Compound	Theory	Remark	Work of separation [J/m²]
K2PtS2(011)/AlP(110) stack	ML-r2SCAN+rVV10	this method failed a lab check	0.3
TlCl(110)/TmMg(100) stack	ML-r2SCAN+rVV10	this method failed a lab check	2.0
I-42d MgGeP2(001) on F-43m LiAlSi(110), fit 2	ML-r2SCAN+rVV10	this method failed a lab check	1.5
Ba2ZrO4(001)/NaI(100) stack	ML-r2SCAN+rVV10	this method failed a lab check	0.5
YCuS2(101)/Tl2PtCl6(100) stack	ML-r2SCAN+rVV10	this method failed a lab check	0.4
PtSb(10-10)/Zn3Mo2O9(001) stack	ML-r2SCAN+rVV10	this method failed a lab check	0.4
Tm(0001)/ScN(100) stack	ML-r2SCAN+rVV10	this method failed a lab check	2.1
cubic BN(100)/NbRh3(100) stack	ML-r2SCAN+rVV10	this method failed a lab check	4.8
KO(110)/monoclinic Ga2O3(100) stack	ML-r2SCAN+rVV10	this method failed a lab check	0.8
YPt3(111)/SrTiO3(110) stack	ML-r2SCAN+rVV10	this method failed a lab check	1.6
NaCl(100)/Mo3B2(201) stack	ML-r2SCAN+rVV10	this method failed a lab check	0.6
B6P(10-11)/CuGaS2(110) stack	ML-r2SCAN+rVV10	this method failed a lab check	2.1
GaP(110)/ScNiSb(100) stack	ML-r2SCAN+rVV10	this method failed a lab check	1.4
Sc3InN(100)/GaAs(110) stack	ML-r2SCAN+rVV10	this method failed a lab check	1.8
Ta2N(11-2-1)/GaAs(111)B stack, lattice match 2	ML-r2SCAN+rVV10	this method failed a lab check	2.8
DyCl3(021)/AlInN2(010) [wurtzite (10-10)] stack	ML-r2SCAN+rVV10	this method failed a lab check	0.6
F-43m ZnTe(110) on F-43m BP(110)	ML-r2SCAN+rVV10	this method failed a lab check	0.8
Fm-3m Al(111) on Pnnm OsSb2(010)	ML-r2SCAN+rVV10	this method failed a lab check	1.6
I4/mcm Ta2Si(211) on C2/m Sb2AsS2(20-1)	ML-r2SCAN+rVV10	this method failed a lab check	2.0
TiSe(10-10)/trigonal SiO2(01-11) stack	ML-r2SCAN+rVV10	this method failed a lab check	1.1
YH2(111)/Sb2Se3(100) stack	ML-r2SCAN+rVV10	this method failed a lab check	1.2
LiF(100)/Nb2O5(100) stack	ML-r2SCAN+rVV10	this method failed a lab check	0.6
Co2FeAl(111)/ScS(100) stack	ML-r2SCAN+rVV10	this method failed a lab check	2.4
P21/m TiS3(001) on P-6m2 WN(0001)	ML-r2SCAN+rVV10	this method failed a lab check	3.1